Predictions of a model fitted to DFT for known or invented materials (not simulated directly):

| crystal | symmetry | case | method | ionization energy [eV] |
|---|---|---|---|---|
| ZnLa₂F₈(011) slab | P2₁/c | from the bulk band edges | ML-HSE06 | 9.50 |
| W(PO₄)₂(0001) slab | P-3m1 | from the bulk band edges | ML-HSE06 | 9.91 |